## MoS₂ monolayer–a-Si₀.₉Al₀.₁O₁.₉₅ interface
ML-r²SCAN with hybrid band edges results
remark: a learned potential made the glass; this method failed a lab check
CBO (Si₀.₉Al₀.₁O₁.₉₅ relative to MoS₂): 3.09 eV

## amorphous Nb0.6Hf0.4O2.3 on monolayer MoSe2
ML-r²SCAN with hybrid band edges results
remark: a learned potential made the glass; this method failed a lab check
CBO (Nb₀.₆Hf₀.₄O₂.₃ relative to MoSe₂): 0.36 eV

## Si–a-Ga₀.₉Sc₀.₁O₁.₅ interface
ML-r²SCAN with hybrid band edges results
remark: a learned potential made the glass; this method failed a lab check
CBO (Ga₀.₉Sc₀.₁O₁.₅ relative to Si): -0.34 eV

## amorphous Ca0.6Si0.4O1.4 on GaAs
ML-r²SCAN with hybrid band edges results
remark: a learned potential made the glass; this method failed a lab check
CBO (Ca₀.₆Si₀.₄O₁.₄ relative to GaAs): 2.49 eV

## amorphous ScTaO4 on InAs
ML-r²SCAN with hybrid band edges results
remark: a learned potential made the glass; this method failed a lab check
CBO (ScTaO₄ relative to InAs): 3.01 eV

## 4H-SiC–a-Al₀.₇Nb₀.₃O₁.₈ interface
ML-r²SCAN with hybrid band edges results
remark: a learned potential made the glass; this method failed a lab check
CBO (Al₀.₇Nb₀.₃O₁.₈ relative to 4H-SiC): 0.26 eV

## GaAs–a-P₀.₇La₀.₃O₀.₉₁N₀.₃₉ interface
ML-r²SCAN with hybrid band edges results
remark: a learned potential made the glass; this method failed a lab check
CBO (P₀.₇La₀.₃O₀.₉₁N₀.₃₉ relative to GaAs): 3.05 eV

## amorphous Zr0.8Ti0.2O2 on monolayer MoTe2
ML-r²SCAN with hybrid band edges results
remark: a learned potential made the glass; this method failed a lab check
CBO (Zr₀.₈Ti₀.₂O₂ relative to MoTe₂): 0.93 eV

## InSb–a-Zr₀.₇La₀.₃O₁.₈₅ interface
ML-r²SCAN with hybrid band edges results
remark: a learned potential made the glass; this method failed a lab check
CBO (Zr₀.₇La₀.₃O₁.₈₅ relative to InSb): 2.95 eV

## InGaAs₂–a-Si₀.₆La₀.₄O₁.₈ interface
ML-r²SCAN with hybrid band edges results
remark: a learned potential made the glass; this method failed a lab check
CBO (Si₀.₆La₀.₄O₁.₈ relative to InGaAs₂): 3.81 eV

## AlGaAs₂–a-Ga₀.₉Mg₀.₁O₀.₈₈N₀.₃₈ interface
ML-r²SCAN with hybrid band edges results
remark: a learned potential made the glass; this method failed a lab check
CBO (Ga₀.₉Mg₀.₁O₀.₈₈N₀.₃₈ relative to AlGaAs₂): -0.76 eV

## amorphous Al0.8P0.2O1.7 on InGaP2
ML-r²SCAN with hybrid band edges results
remark: a learned potential made the glass; this method failed a lab check
CBO (Al₀.₈P₀.₂O₁.₇ relative to InGaP₂): 2.97 eV